Estimates from a network trained on simulations.

Compound & Symmetry & Theory & Result \\
\hline
Sr2CuGe4Ir2Ru3 & P4/mmm & ML-r²SCAN & resistivity times mean free path along best axis 15.3 ×10⁻¹⁶ Ω m² \\
Cs2PdSiH6 & P-3m1 & ML-r²SCAN & estimated least direct gap with spin-orbit coupling 2.59 eV \\
La2NiCu4P3 & P-4m2 & ML-r²SCAN & rms Fermi velocity 3.87 ×10⁵ m/s \\
LiTb4Ni & P4/mcc & ML-r²SCAN & mean interband ε2 from 800 to 2500 nm 41.2 \\